Estimated by a model fitted to DFT

film of LaSn3(100) on ZrB2(10-11) / ML-r²SCAN+rVV10 / work of separation 2.11 J/m²
Im-3m Ta(110) on Pbcn V2C(110) / ML-r²SCAN+rVV10 / work of separation 4.54 J/m²
film of Cu(111) on Mo(110) / ML-r²SCAN+rVV10 / work of separation 4.15 J/m²
Pb(111) on InTaO4(−111) (wolframite structure) / ML-r²SCAN+rVV10 (remark: this method failed a lab check: a work of adhesion's change between two substrates) / work of separation 0.56 J/m²